Surrogate-model predictions

Crystal & Functional & Remark & Work of separation [J/m²] \\
\hline
hexagonal Hf$_5$Al$_3$N (10$\bar{1}$0)/rhombohedral SrCN$_2$ (01$\bar{1}$2) interface & ML-estimated r²SCAN+rVV10 & this method failed a lab check: work of separation & 0.91 \\